Properties predicted by machine learning for known or invented materials

Sc2Se3 (space group No. 70), Cr_Sc, under the most favorable growth conditions for the defect by ML-r²SCAN with HSE06 band edges (remark: further charges may be stable) → E_form at the VBM (q = 0) 0.35 eV
CdS (space group No. 216), Li_Cd, under the most favorable growth conditions for the defect by ML-r²SCAN with HSE06 band edges (remark: further charges may be stable) → E_form at the VBM (q = 0) 1.21 eV
Ca2Al2Hf2O9 (space group Pbcn), Si on Al's site, in the growth that favours it most by ML-r²SCAN with HSE06 band edges (remark: further charges may be stable) → E_form at the VBM (q = 0) 1.63 eV
BaZn2(AsO4)2 (space group No. 14), La_O, under the most favorable growth conditions for the defect by ML-r²SCAN with HSE06 band edges (remark: further charges may be stable) → E_form at the VBM (q = 0) 4.63 eV
YAgTe2 (space group No. 113), I_Te, under the most favorable growth conditions for the defect by ML-r²SCAN+rVV10 with HSE06 band edges (remark: further charges may be stable) → E_form at the VBM (q = 0) 1.76 eV
half-Heusler TmPtSb, C_Sb, under the most favorable growth conditions for the defect by ML-r²SCAN with HSE06 band edges (remark: further charges may be stable) → E_form at the VBM (q = 0) 5.02 eV
Ca5OS4 (space group No. 119), S_i, under the most favorable growth conditions for the defect by ML-r²SCAN with HSE06 band edges (remark: further charges may be stable) → E_form at the VBM (q = 0) 1.88 eV
TiNb3O6 (space group R-3), F on O's site, in the growth that favours it most by ML-r²SCAN with HSE06 band edges (remark: further charges may be stable) → E_form at the VBM (q = 0) 0.91 eV
AgCu3O2 (space group R-3m), Mg on Cu's site, in the growth that favours it most by ML-r²SCAN with HSE06 band edges (remark: further charges may be stable) → E_form at the VBM (q = 0) 3.14 eV
Zn2SnTe4 (space group No. 82), Te_Sn, under the most favorable growth conditions for the defect by ML-r²SCAN+rVV10 with HSE06 band edges (remark: further charges may be stable) → E_form at the VBM (q = 0) 1.31 eV
Mg2InSbN4 (space group No. 31), H_i, under the most favorable growth conditions for the defect by ML-r²SCAN with HSE06 band edges (remark: further charges may be stable) → E_form at the VBM (q = 0) 1.51 eV
SiO2 (space group Cc), F on O's site, in the growth that favours it most by ML-r²SCAN with HSE06 band edges (remark: further charges may be stable) → E_form at the VBM (q = 0) 2.38 eV
KNd(CO3)2 (space group No. 15), Tb_Nd, under the most favorable growth conditions for the defect by ML-r²SCAN with HSE06 band edges (remark: further charges may be stable) → E_form at the VBM (q = 0) 0.01 eV
TmMoO4N (space group No. 12), substitutional vanadium on the thulium site, under the most favorable growth conditions for the defect by ML-r²SCAN with HSE06 band edges (remark: further charges may be stable) → E_form at the VBM (q = 0) 1.58 eV
Fr3PSe4 (space group No. 31), S_Se, under the most favorable growth conditions for the defect by ML-r²SCAN with HSE06 band edges (remark: further charges may be stable) → E_form at the VBM (q = 0) 0.02 eV
ThOSe (space group No. 129), Y_Th, under the most favorable growth conditions for the defect by ML-r²SCAN with HSE06 band edges (remark: further charges may be stable) → E_form at the VBM (q = 0) 0.73 eV